# Surrogate-model predictions for possibly hypothetical materials (not first-principles results)

Within ML-r2SCAN, ScPtTc4 [Pbam] is found to have a lowest plasmon of 11 eV.
Within ML-r2SCAN, CaCoZn2Al4 [Pmma] is found to have an elastic constant (C13) of 39 GPa.
TaNiPd [Cmcm] was studied in ML-r2SCAN, where its cohesive energy with spin-orbit coupling equals 5.8 eV/atom.
Within ML-r2SCAN, Ba3La2Sb4 [P-6c2] is found to have a highest polar longitudinal frequency of 149 cm-1.